| compound | space group | method | result |
|---|---|---|---|
| SrGd₂SnO₆ | R3, #146 | ML-r2SCAN shifted to the HSE06 gap | birefringence at a wavelength of 589 nm 0.043 |
| Sc₇CoNiTe₂ | P1̄, #2 | ML-r2SCAN+rVV10 | N(EF) including spin-orbit coupling 0.69 per eV per atom |
| Ti₃AuC₄ | Immm, #71 | ML-r2SCAN | absorptive part of the interband relative permittivity at 5 eV 9.8 |
| Mg₂YFe₃O₈ | P4/mmm, #123 | ML-r2SCAN+U and HSE06 | optical birefringence 0.033 |